Neural-network predictions for real and hypothetical materials.

tetragonal BaPRuZn (space group P4/nmm) | ML-r2SCAN | bulk modulus B: 56 GPa
rhombohedral HIZr (space group R32) | ML-r2SCAN+rVV10 | modulus of rigidity (G): 26 GPa
BaSb$_2$O$_6$ (11$\bar{2}$0) on BeO (10$\bar{1}$0) | ML-r2SCAN+rVV10 with HSE06 band edges | band offset VBM(BaSb$_2$O$_6$) − VBM(BeO): -0.3 eV
Ag2ZnSnSeS3 (space group Cm), Al on Zn's site | ML-r2SCAN+rVV10 with HSE06 band edges (remark: further charges may be stable) | (+1/0) level relative to the valence band maximum: 1.1 eV
monoclinic Al$_{17}$Mo$_4$ (space group C2/c) | ML-r2SCAN | ΔE$_f$: -0.2 eV atom⁻¹
crystalline TiVC2 on amorphous ZrO2 with 4.5 O/nm² between them | ML-r2SCAN (remark: a learned potential made the glass; this method failed a lab check) | effective work function: 3.7 eV
RaCoTiO6 (space group P-31c) | ML-r2SCAN+U and HSE06 | electronic part of the relative permittivity (ε$_{el}$): 5.6
cubic HgS$_4$Zn$_3$ (space group P$\bar{4}$3m) | ML-r2SCAN | modulus of rigidity (G): 28 GPa
La3Ag2Zr (space group Cmmm), La migration by the interstitial mechanism, path: the easiest | ML-r2SCAN on a learned potential's paths | barrier height for migration: 0.2 eV
glassy SiBNH (atomic ratio Si:B:N:H = 18:43:23:16, ρ = 2.636 g/cm³) | ML-r2SCAN (remark: a learned potential made the glass) | static dielectric constant ε$_0$: 13
V4Hg2OAs (space group P-3m1) | ML-r2SCAN | predicted electronic band gap: 0.0 eV
(1 1 $\bar{3}$)-oriented monoclinic N$_4$SiTi$_6$ surface (space group C2/m) | ML-r2SCAN | vacuum work function: 3.5 eV
Ba3Nb4Al2 (space group Fmm2) | ML-r2SCAN | ΔE$_f$: 0.0 eV atom⁻¹
trigonal BC$_5$Cu$_6$N$_2$ (space group P3m1) | ML-r2SCAN+rVV10 | predicted electronic band gap: 0.0 eV
amorphous B55Ga45 oxide | ML-r2SCAN+rVV10 (remark: a learned potential made the glass) | Young's modulus: 65 GPa
(1 0 1)-oriented orthorhombic Mg$_3$N$_3$Sc surface (space group Pnma) | ML-r2SCAN | IP: 3.5 eV